Formula  Symmetry  Method  Result
Sr<sub>2</sub>ScUTe<sub>6</sub>  P2<sub>1</sub>/c  ML-r2SCAN+U shifted to the HSE06 gap  ideal PCE at 0.5 μm absorber thickness (direct transitions only) 29.8 %
MoAlSi  I4/mmm  ML-r2SCAN  ε′(633 nm) 13.1